Properties predicted by machine learning for possibly hypothetical materials.

CsCo4As12 (Im-3, #204), (100) face; ML-r2SCAN meta-GGA; γ_surf 0.70 J m⁻²
Ba35ZnO36 (P1, #1), (232) face, from the bulk band edges; ML-r2SCAN meta-GGA; ionization potential 2.98 eV
Cu2CaGeTe4 (I-4, #82), copper vacancy migration, path: the easiest; ML-r²SCAN+rVV10 on a learned potential's paths; migration energy 0.56 eV
LaMg2Si2 (I4/mmm), (112) surface; ML-r2SCAN meta-GGA; γ_surf 0.88 J m⁻²
ZrMg2Al (P4/mmm, #123), (111) face; ML-DFT (PBEsol); electron work function 4.08 eV
Ca2In6Ge3 (P-62m), (10-10) surface; ML-r2SCAN meta-GGA; electron work function 3.74 eV
crystalline NiW/a-SiO2 interface; ML-r2SCAN meta-GGA (remark: a learned potential made the glass; this method failed a lab check); effective work function 4.36 eV
La12In4TePt7 (Cm, #8); ML-r2SCAN meta-GGA; predicted VBM–CBM gap 0.00 eV
NaBiPt2O4 (P4/nmm, #129); ML-HSE06 hybrid DFT; high-frequency dielectric constant 7.23
KNb0.25Ta0.75O3/NaSb0.75Ta0.25O3 on SrTiO3(001); an ML model of a dielectric-dependent hybrid+SOC (remark: this method failed a lab check); conduction band lineup (NaTa0.25Sb0.75O3 measured from KTa0.75Nb0.25O3) 0.30 eV
Ca in contact with 6H-SiC (000-1); ML-r²SCAN with HSE06 band edges (remark: this method failed a lab check); barrier height ΦBn 2.35 eV
amorphous S64Ba32Al4 oxide; ML-r²SCAN with HSE06's shift (remark: a learned potential made the glass; this method failed a lab check); predicted optical band gap Eg from the Tauc plot 6.56 eV
Ga0.75Al0.25As/GaP0.4375As0.5625 on GaAs(001); ML-HSE06+SOC (remark: this method failed a lab check); valence band lineup (Al0.25Ga0.75As measured from GaAs0.5625P0.4375) -0.02 eV
Sb4Se3O3 (P2_1/m, #11), (103) face; an ML model of the study of adsorption in HSE06 (starting from r²SCAN+rVV10's structures); E_ads of CO (HSE06) -0.12 eV
ScIn5S4 (Pm, #6); ML-r²SCAN+rVV10; ωp 2.15 eV
a-Pr0.6B0.4O1.5/GaN; ML-r²SCAN with hybrid band edges (remark: a learned potential made the glass; this method failed a lab check; 4f levels left out); ΔEc (Pr0.6B0.4O1.5 relative to GaN) 2.27 eV